Approximate values from a learned model for real and hypothetical materials

We ran ML-DFT (r2SCAN) on the (100) face of Sb$_2$O in Pnnm, #58 and found that its hydrogen adsorption energy calculated with the r²SCAN functional is 0.30 eV.
We ran an ML model of the study of adsorption in HSE06+D4 (starting from r2SCAN's structures) on the (010) face of BaTa$_2$SnTe$_4$ (barium tantalum tin telluride) in I222, #23 and found that its adsorption energy ΔE_H calculated with HSE06+D4 is -0.15 eV.
When LaGd$_3$Mg$_2$Ti$_2$O$_{12}$ in P2$_1$/c, #14 is calculated with ML-r2SCAN+U, the low-frequency dielectric constant is 34.6.
We ran ML-DFT (r2SCAN) on Sn$_2$GeO$_6$ in Pnma, #62 (remark: without LO-TO splitting) and found that its highest phonon wavenumber at q = 0 (without LO–TO splitting) is 794 cm-1.
We ran ML-r2SCAN with hybrid band edges on a-Sr$_{0.6}$Zr$_{0.4}$O$_{1.4}$ on SiGe (remark: a learned potential made the glass; this method failed a lab check) and found that its ΔE$_c$ (Sr$_{0.6}$Zr$_{0.4}$O$_{1.4}$ relative to SiGe) is 1.79 eV.
When the (11-20) face of K$_3$Rb(SeO$_4$)$_2$ in P-3m1, #164 (from the bulk band edges) is calculated with ML-hybrid DFT (HSE06), the ionization potential (IP) is 7.98 eV.
When the cubic ZrC(100)/rhombohedral BaGeF$_6$(11-20) contact is calculated with ML-r2SCAN+rVV10 with HSE06 band edges (remark: this method failed a lab check), the n-type barrier height is 1.50 eV.
We ran ML-r2SCAN with hybrid band edges on amorphous Pr0.9Hf0.1O1.55 on 4H-SiC (remark: a learned potential made the glass; this method failed a lab check; 4f levels left out) and found that its ΔE$_c$ (Pr$_{0.9}$Hf$_{0.1}$O$_{1.55}$ relative to 4H-SiC) is -0.08 eV.
When Pnma TiSi(210) on P63cm YInO3(11-20) is calculated with ML-r2SCAN+rVV10 (remark: this method failed a lab check), the work of separation per unit area is 1.62 J/m^2.
When Al$_3$Sc(111)/GeO$_2$(0001) (quartz type) is calculated with ML-r2SCAN+rVV10 (remark: this method failed a lab check), the interface separation energy is 0.81 J/m^2.
We ran ML-DFT (r2SCAN) on the (102) face of Mg$_2$TiSiN$_4$ in I-42m, #121 and found that its ionization potential (IP) is 4.53 eV.
When RbScGeS$_4$ in P2$_1$, #4 is calculated with ML-DFT (r2SCAN), the bulk modulus B$_0$ is 23.7 GPa.